Surrogate-model predictions

Sb(Si)-Vac(Si) in β-trisilicon tetranitride (P63/m) was studied in surrogate DFT-HSE06, where its complex binding energy (neutral defects, positive if bound) equals 4.6 eV.

Within ML-estimated DFT-HSE06, Al(Zn)-C(O) in ZnO (zinc(II) oxide) is found to have a complex binding energy (Fermi energy at the conduction band edge, positive if bound) of 0.72 eV.

Cl(i)-N(i) in GaN (gallium(III) nitride) was studied in ML-estimated DFT-HSE06, where its complex binding energy (Fermi energy at the conduction band edge, positive if bound) equals 0.48 eV.

Within ML-DFT-HSE06, C on Zr's site next to La on Zr's site in HfZrO4 (Pc) (an ordered alloy) (remark: shallow levels aren't counted) is found to have a charge-state transition level (0/-1) under the CBM of 4.4 eV.

Li on In's site next to Zn on In's site in CuAu-I ordered InGaAs2 (P-4m2) (an ordered alloy) was studied in ML-DFT-HSE06, where its complex binding energy (Li(In)^{-2} + Zn(In)^{-1} → (Li(In)–Zn(In))^{-3}, positive if bound) equals -0.6 eV.

Within estimated DFT-r2SCAN, Cr migration by the interstitial mechanism in Y3Al5O12 (Ia-3d) (garnet, charge +2) is found to have a migration barrier of 0.9 eV.

Au(Si)-Cu(Si) in 4H-carborundum (P63mc) was studied in surrogate DFT-HSE06, where its complex binding energy (Au(Si)^{0} + Cu(Si)^{-1} → (Au(Si)–Cu(Si))^{-1}, positive if bound) equals 0.51 eV.

Within ML-DFT-HSE06, K(Mo)-Sc(Mo) in molybdenite (molybdenum(IV) sulfide) (P63/mmc) (remark: shallow levels aren't counted) is found to have a charge-state transition level (-2/-3) referenced to the VBM of 1.09 eV.

Mg(Hf)-O(i) in ferroelectric orthorhombic hafnium dioxide was studied in surrogate DFT-HSE06, where its complex binding energy (Fermi energy at mid-gap, positive if bound) equals -0.19 eV.

Within ML-estimated DFT-HSE06, W on Al's site next to interstitial H in wurtzite AlN (P63mc) (remark: shallow levels aren't counted) is found to have a charge-state transition level (+2/+1) referenced to the VBM of 2.46 eV.

Te(O)-Y(Ce) in ceria (cerium(IV) oxide) was studied in ML-predicted DFT-HSE06 (remark: shallow levels aren't counted), where its charge-state transition level (+3/+1) referenced to the VBM equals 1.2 eV.

Within ML-estimated DFT-HSE06, Mg(B)-C(i) in cubic boron monoarsenide (F-43m) is found to have a complex binding energy (Mg(B)^{-1} + C(i)^{+2} → (Mg(B)–C(i))^{+1}, positive if bound) of 1.58 eV.

Within ML-DFT-HSE06, C on N's site next to Ga on Si's site in Si2N2O (Cmc21) (remark: shallow levels aren't counted) is found to have a charge-state transition level (0/-1) under the CBM of 5.1 eV.

Within surrogate DFT-HSE06, Bi(Ge)-Pd(Ge) in Ge (germanium) (remark: shallow levels aren't counted) is found to have a charge-state transition level (+1/0) referenced to the VBM of 0.15 eV.

Within ML-DFT-HSE06, Fe(Ti)-Mg(Ti) in rutile (titania) is found to have a complex binding energy (Fe(Ti)^{+1} + Mg(Ti)^{-2} → (Fe(Ti)–Mg(Ti))^{-1}, positive if bound) of 0.23 eV.

Within ML-estimated DFT-HSE06, Ag(Ga)-Cl(P) in GaP (gallium(III) phosphide) is found to have a complex binding energy (Ag(Ga)^{-1} + Cl(P)^{+2} → (Ag(Ga)–Cl(P))^{+1}, positive if bound) of 1.46 eV.

Ta migration by the vacancy mechanism in CdTe (F-43m) (zinc-blende, on Cd's site, paired with a vacancy of Cd, charge -1) was studied in estimated DFT-r2SCAN, where its migration barrier equals 1.48 eV.

Cl(O)-Mn(i) in corundum (aluminium oxide) was studied in ML-DFT-HSE06 (remark: shallow levels aren't counted), where its charge-state transition level (+5/+4) under the CBM equals 7.74 eV.

N on O's site next to interstitial O in monoclinic ZrO2 (P21/c) was studied in surrogate DFT-HSE06 (remark: shallow levels aren't counted), where its charge-state transition level (-1/-3) referenced to the VBM equals 2.89 eV.

Within estimated DFT-HSE06, Pt(Si)-Be(i) in Si (elemental silicon) (remark: shallow levels aren't counted) is found to have a charge-state transition level (+2/+1) under the CBM of 0.98 eV.

Cd(In)-O(In) in c-indium sesquioxide was studied in estimated DFT-HSE06, where its complex binding energy (Fermi energy at mid-gap, positive if bound) equals 0.78 eV.

Ta interstitial migration in bixbyite scandium(III) oxide (neutral charge state) was studied in ML-DFT-r2SCAN, where its migration barrier equals 2.06 eV.

Cr interstitial migration in diamond-cubic carbon (1+ charge state) was studied in ML-predicted DFT-r2SCAN, where its migration barrier equals 2.16 eV.

Within ML-predicted DFT-HSE06, Nb on Ge's site next to interstitial Cr in alpha-quartz GeO2 (P3121) is found to have a complex binding energy (Nb(Ge)^{0} + Cr(i)^{-1} → (Nb(Ge)–Cr(i))^{-1}, positive if bound) of 1.05 eV.